| compound | symmetry | system | method | conduction-band effective mass [m0] |
|---|---|---|---|---|
| Au5CrBr8 | Cmmm | - | ML-r2SCAN+U+rVV10 | 3.3 |
| Li8PtO6 | R-3 | - | ML-r2SCAN | 3.5 |
| orthorhombic Ba2PtF6 | No. 64 | - | ML-r2SCAN | 14.0 |
| Rb14OsPb7Cl31F15 | C2/m | - | ML-r2SCAN+rVV10 | 14.9 |
| triclinic C7H12N2O2 | No. 2 | - | ML-r2SCAN+rVV10 | 5.7 |
| orthorhombic Li6SF4 | No. 63 | - | ML-r2SCAN+rVV10 | 0.76 |
| DyPS4 | I41/acd | carriers: both | ML-HSE06 with spin-orbit coupling where it matters | 1.48 |
| monoclinic AcLa7Fe4Br8 | No. 12 | - | ML-r2SCAN+U+rVV10 | 2.17 |
| rhombohedral MgZrSe3 | No. 161 | - | ML-r2SCAN | 1.12 |
| orthorhombic TbInSiO5 | No. 74 | - | ML-r2SCAN | 0.42 |
| AlSnF5 | C2/c | - | ML-r2SCAN | 1.01 |
| orthorhombic Y11NiAl20O48 | No. 22 | - | ML-r2SCAN | 7.6 |
| triclinic KNaZnBr4 | No. 1 | - | ML-r2SCAN+U+rVV10 | 0.39 |
| Co(PF6)2 | P-1 | - | ML-r2SCAN+U+rVV10 | 48 |
| hexagonal AgCuFe2O4 | No. 187 | - | ML-r2SCAN+U | 2.8 |
| monoclinic Cs3AsTe3 | No. 11 | - | ML-r2SCAN+rVV10 | 1.01 |
| triclinic CuC5S2H5I | No. 2 | - | ML-r2SCAN+rVV10 | 4.5 |
| triclinic C32H36Br2N4O4Mo | No. 2 | - | ML-r2SCAN+rVV10 | 14.6 |
| Ge3Mo2O12 | C2/c | - | ML-r2SCAN+rVV10 | 2.35 |
| orthorhombic Zn3RuO5 | No. 62 | - | ML-r2SCAN | 5.4 |
| orthorhombic BaZnSSe | No. 18 | - | ML-r2SCAN | 0.35 |
| orthorhombic Mg2ZnS3 | No. 36 | - | ML-HSE06 with spin-orbit coupling where it matters, over all directions | 0.262 |
| tetragonal AgMgAuSiTe4 | No. 82 | - | ML-r2SCAN+rVV10 | 0.126 |
| C9H7AgN2 | P21 | - | ML-r2SCAN+rVV10 | 3.4 |
| Ba3Ga2O5Cl2 | I4/mmm | - | ML-HSE06 with spin-orbit coupling where it matters, over all directions | 0.36 |
| Sr3Si2As4 | C2/c | - | ML-r2SCAN+rVV10 | 0.42 |
| tetragonal K4Mg6PtPb2F28 | No. 115 | - | ML-r2SCAN | 1.71 |
| CoAlMnO4 | P1 | - | ML-r2SCAN+U | 3.1 |
| orthorhombic AgLaF4 | No. 62 | - | ML-r2SCAN | 0.65 |
| CaNb2O4 | Pmma | - | ML-r2SCAN | 1.24 |
| Cs2RbAgF6 | Fm-3m | - | ML-r2SCAN | 7.2 |
| monoclinic Ta2Tl2PdF14 | No. 8 | - | ML-r2SCAN, without spin-orbit coupling, over all directions | 18.8 |